Surrogate-model predictions for known or invented materials (not first-principles results)

When a (112)-oriented surface of Ti4Si3Pt16 [P4/mmm, tetragonal] is calculated with ML-r2SCAN+rVV10, the vacuum work function is 5.15 eV.